Formula	Method	Remark	Static relative permittivity ε$_{r}$
amorphous Hf54Y33Zr13 oxynitride with 13% N	ML-r²SCAN	a learned potential made the glass	21.1